Machine-learning estimates, not calculations

[ML-estimated r2SCAN+rVV10] orthorhombic Zr₂Se (100) with a Co2Si-type dinickel germanide (100) overlayer: work of separation = 2.1 J m⁻²